Crystal; Space group; Method; Result
SrBaCr2O8; I-4m2; ML-HSE06; ε_inf 3.05
CaNdNiTaO6; P-1; ML-HSE06, on the structure from r²SCAN+U; ε_inf 4.26
Ba2MgZr7Se7O10; P2_13; ML-r²SCAN; electronic dielectric permittivity εel (r2SCAN meta-GGA) 6.22
manganese(II) chromite (MnCr2O4); Pmmn; ML-HSE06; ε_inf 4.48
K2CoBr4; Pnma; ML-HSE06; ε_inf 2.76
strontium sulphate (SrSO4); Cmcm; ML-r²SCAN; ε_inf 2.47
Ba3Ti2O7; I4/mmm; ML-r²SCAN and r²SCAN+rVV10; ε_inf 5.13
Mg4O3S; P-4m2; ML-r²SCAN; electronic dielectric permittivity εel (r2SCAN meta-GGA) 3.19